# ML estimates

an ML model of the study of adsorption in HSE06 (starting from r²SCAN+rVV10's structures) run on SrNb5C4 (C2/m, #12), (10-2)-oriented surface finished: S adsorption energy (HSE06) = -3.81 eV
an ML model of the study of adsorption in HSE06+D4 (starting from r²SCAN+rVV10's structures) run on LaMoO4 (C2/c, #15), (010)-oriented surface finished: ΔE_ads(CO) at the HSE06-D4 level = -0.38 eV
ML-r2SCAN meta-GGA run on Ti2BeB3 (Imm2, #44), (105)-oriented surface finished: adsorption energy E_ads of H at the r2SCAN level = -1.08 eV
an ML model of the study of adsorption in HSE06+D4 (starting from r²SCAN+rVV10's structures) run on AlSiAs (P3m1, #156), (10-11)-oriented surface finished: ΔE_ads(CO) at the HSE06-D4 level = -0.88 eV
an ML model of the study of adsorption in HSE06 (starting from r²SCAN's structures) run on MoRh (Pmma, #51), (100)-oriented surface finished: H adsorption energy (HSE06) = -0.93 eV
ML-RPBE run on Mg8Pt15RhIn8 (F-43m, #216), (110)-oriented surface finished: RPBE adsorption energy of N = 0.44 eV
an ML model of the study of adsorption in HSE06 (starting from r²SCAN's structures) run on TaCuGe (Pnma, #62), (210)-oriented surface finished: HSE06 adsorption energy of CO = -1.47 eV
ML-RPBE run on sodium disulfide (Na2S2) (P-62m, #189), (10-10)-oriented surface finished: RPBE adsorption energy of H = 0.20 eV
an ML model of the study of adsorption in HSE06+D4 (starting from r²SCAN's structures) run on VZr9In2 (P4/mmm, #123), (001)-oriented surface finished: H* adsorption energy ΔE_ads (hybrid DFT, HSE06+D4) = -1.16 eV
ML-r2SCAN meta-GGA run on NaMn2Te4 (R-3m, #166), (0001)-oriented surface finished: adsorption energy E_ads of H at the r2SCAN level = 0.53 eV
ML-RPBE run on La6Ni6P16S (R3m), (11-20) surface finished: RPBE adsorption energy of S = -1.32 eV
ML-RPBE run on La2Ni2Cd (Cmmm), (010) surface finished: RPBE adsorption energy of H = -0.51 eV
ML-RPBE run on ZrFe3 (P4/nmm, #129), (001)-oriented surface finished: RPBE adsorption energy of H = -0.51 eV
ML-r2SCAN meta-GGA run on V3Se4 (C2/m, #12), (20-1)-oriented surface finished: energy of adsorption of NH3 (r²SCAN meta-GGA) = -0.97 eV
ML-r2SCAN meta-GGA run on Li3SiTe4 (P4/mmm, #123), (110)-oriented surface finished: energy of adsorption of OH (r²SCAN meta-GGA) = -0.24 eV
an ML model of the study of adsorption in HSE06 (starting from r²SCAN+rVV10's structures) run on SnGe7Te8 (R3m), (11-20) surface finished: O adsorption energy (HSE06) = 1.36 eV
ML-RPBE run on K2Pt3Si (P1, #1), (11-2)-oriented surface finished: RPBE adsorption energy of H = -0.64 eV
ML-RPBE run on HfMg4V15Ge14 (P42/mnm), (221) surface finished: RPBE adsorption energy of H = -0.83 eV
ML-RPBE run on Ca3CuAg (C2/m, #12), (20-1)-oriented surface finished: RPBE adsorption energy of N = -0.74 eV
ML-RPBE run on NaAg2SbS4 (I-42m, #121), (110)-oriented surface finished: RPBE adsorption energy of O = 1.87 eV
ML-RPBE run on Mn3Ga2 (P4/mbm, #127), (201)-oriented surface finished: RPBE adsorption energy of O = -0.72 eV
ML-RPBE run on Ti2Si3 (I4/mmm, #139), (001)-oriented surface finished: RPBE adsorption energy of Cl = -0.68 eV
an ML model of the study of adsorption in HSE06+D4 (starting from r²SCAN+rVV10's structures) run on La9Ga8Ge4Pd4Pt8 (Immm, #71), (011)-oriented surface finished: H* adsorption energy ΔE_ads (hybrid DFT, HSE06+D4) = -0.58 eV
an ML model of the study of adsorption in HSE06 (starting from r²SCAN+rVV10's structures) run on Ba2PbTiO6 (R-3m, #166), (01-18)-oriented surface finished: S adsorption energy (HSE06) = -0.03 eV